Machine-learning estimates, not calculations

According to ML-predicted r2SCAN, Pd_int(0) in monoclinic HfO2 has a hopping barrier for long-range diffusion of 2.35 eV.
According to surrogate DFT (r2SCAN), vacancy-mediated vanadium diffusion on the C sublattice in SiC [F4̄3m] (3C, net charge 0) has a migration barrier of 4.91 eV.
According to ML-predicted HSE06, Y occupying one In site as a nearest neighbour of interstitial O in bixbyite In2O3 [Ia-3] has a binding energy for Y_In(0) + O_i(+2) → Y_In–O_i(+2) of 0.44 eV.
According to ML-predicted HSE06, a phosphorus vacancy beside substitutional tungsten on the gallium sublattice in zinc-blende GaP has a stabilization energy of the pair in W_Ga(0) + v_P(-1) → W_Ga–v_P(-1) of 1.86 eV.
At the ML-predicted HSE06 level, the In_Ti-V_O complex in rutile TiO2 shows a binding energy, neutral complex from neutral partners of 3.05 eV.
At the estimated HSE06 level, B replacing a Zr atom paired with Fe replacing a Hf atom in HfZrO4 [Pc] (an ordered alloy) shows a binding energy (positive if they attract) (Fermi level at mid-gap) of 0.11 eV.
According to surrogate HSE06, Co(i) in the 0 charge state in monoclinic ZrO2 has an activation energy for migration of 2.03 eV.
According to surrogate HSE06, the nearest-neighbour configuration of N on the O sublattice and one In atom in place of a host Y atom in cubic Y2O3 [Ia-3] (remark: shallow levels aren't counted) has a thermodynamic charge transition level (0/-1) from the valence band of 2.47 eV.
According to surrogate HSE06, the Mg_Mo-P_S pair in 2H-MoS2 [P63/mmc] has a binding energy (positive if they attract) (Fermi level at mid-gap) of 0.4 eV.
At the ML-HSE06 level, a nearest-neighbor pair of a Li_Ga substitution and Cu in place of one Ga atom in zinc-blende GaAs [F-43m] (remark: shallow levels aren't counted) shows a ε(-1/-2) measured down from the conduction band edge of 0.97 eV.
At the ML-estimated HSE06 level, a nearest-neighbor pair of substitutional Ca on the Si sublattice and C at a Si site in low quartz (SiO2) (remark: shallow levels aren't counted) shows a position of the +1/0 level above the VBM of 1.32 eV.
At the ML-predicted HSE06 level, one F atom in an interstitial position directly beside the Mg-on-Si substitution in SiGe, ordered as zinc blende (the real alloy is random) shows a binding energy with pair and constituents neutral of 1.63 eV.
According to estimated HSE06, the Li_Ga-F_i pair in zinc-blende GaSb [F-43m] has a binding energy (positive if they attract) (between neutral defects) of 1.07 eV.
At the ML-predicted r2SCAN level, I migration by the vacancy mechanism in C [Fd-3m] (diamond-cubic, on C's site, paired with a vacancy of C, charge -1) shows a hopping barrier for long-range diffusion of 9.87 eV.
At the surrogate HSE06 level, a nearest-neighbor pair of Si in place of one Ga atom and K on the In site in CuAu-I ordered InGaAs2 [P-4m2] (an ordered alloy) (remark: shallow levels aren't counted) shows an energy of the 0/-1 transition above the valence band top of 0.12 eV.
At the ML-predicted HSE06 level, a single Li interstitial immediately neighbouring substitutional Mn on the Si site in beta-Si3N4 (remark: shallow levels aren't counted) shows a ε(+1/0) referenced to the valence band edge of 1.27 eV.